crystal & symmetry & system & theory & result \\
\hline
YOP & I4/mmm & - & ML-r²SCAN shifted to the HSE06 gap & birefringence at 589 nm 0.96 \\
RbLaZnTe$_{3}$ & C2/m & at 300 K & ML-r²SCAN+rVV10 & percentage contribution of tunneling to thermal conductivity 11.2 \\
Ba$_{3}$ZrZn$_{9}$Ge$_{2}$N$_{12}$ & Cm & - & ML-DFT-r2SCAN & sum of IR intensities 18966 km/mol \\
TiFZn$_{2}$ & I4/mmm & - & ML-DFT-r2SCAN & second-order elastic constant C$_{13}$ 69 GPa \\
La$_{5}$ScAg$_{4}$ & P4/mmm & - & ML-DFT-r2SCAN & imaginary part of the dielectric constant due to interband transitions at 5 eV 4.82 \\
C$_{24}$H$_{20}$AlBr$_{4}$P & I$\bar{4}$ & - & ML-r²SCAN + SOC & CB spin splitting 0.0 meV \\
NiPdAuAl & F$\bar{4}$3m & - & ML-DFT-r2SCAN & degree of transport spin polarisation 24 % \\
CsCr$_{5}$S$_{8}$ & C2/m & at 300 K & ML-DFT-r2SCAN & percentage contribution of tunneling to thermal conductivity 2.4 \\
SrNi$_{2}$Sb$_{2}$ & P4/nmm & neutral vacant strontium site, Sr-rich & ML-DFT-r2SCAN & change in total magnetic moment 0.01 μ_B \\
MnTa$_{2}$F$_{12}$ & C2 & - & ML-r²SCAN+rVV10 and r²SCAN & (k_t²)_max 0.38 % \\
SrZr3S4F6 & I-4m2 & - & ML-DFT-r2SCAN & universal anisotropy index A^U 0.47 \\
Ca$_{2}$Al$_{3}$ & P4/mmm & - & ML-DFT-r2SCAN & optical reflectivity R at 450 nm 57.1 % \\